Machine-learning estimates, not calculations

compound; method; remark; work of separation (WoS) [J/m²]
Fm-3m Co2MnSn(111) covered by P6_3/mmc Pm(0001); estimated r2SCAN+rVV10; -; 3.7
R-3m RbHoSe2(10-11) covered by Fm-3m Ag(100); estimated r2SCAN+rVV10; this method failed a lab check: work of separation; 0.67
P4_12_12 SiO2(001) covered by P6_3/mmc Ti3Al(0001); estimated r2SCAN+rVV10; this method failed a lab check: work of separation; 2.73
F-43m SiC(110) covered by R-3m Bi3Se4(0001); estimated r2SCAN+rVV10; this method failed a lab check: work of separation; 1.41
Pmc2_1 InGaN2(110) [wurtzite (10-10)] covered by P2_12_12_1 BaGeO3(001); estimated r2SCAN+rVV10; -; 1.47
P6/mmm LaGa2(0001) covered by P6_3/mcm Ti5Si3(0001); estimated r2SCAN+rVV10; -; 3.44
P63/mmc Hf3Al3C5(0001) on P213 RhSi(100); estimated r2SCAN+rVV10; -; 3.12
Pnma SrIn2O4(001) covered by I4/mcm TiSb2(112); estimated r2SCAN+rVV10; this method failed a lab check: work of separation; 1.22
P63/mcm Zr5Si3(10-10) on Pnma CaTiO3(100); estimated r2SCAN+rVV10; this method failed a lab check: work of separation; 2.44
C2/m Gd3BiO3(001) covered by R-3c Ni3C(01-12); estimated r2SCAN+rVV10; this method failed a lab check: work of separation; 1.97
P4/mmm MnPt(110) covered by Fm-3m Co2MnSi(110); estimated r2SCAN+rVV10; -; 3.82
I41md NbP(103) on P-3m1 PtSe2(0001); estimated r2SCAN+rVV10; -; 0.59
R-3m MgAl2Se4(0001) on I4/m Ga2Te5(100); estimated r2SCAN+rVV10; -; 0.18
Pm-3m TiTc(110) on Fd-3m YPt2(110); estimated r2SCAN+rVV10; -; 4.05
P6_3/mmc C(0001) covered by Pm-3n V3Si(111); estimated r2SCAN+rVV10; -; 1.41
P6_3mc ZnO(10-10) covered by C2/c LiTa3O8(010); estimated r2SCAN+rVV10; -; 1.73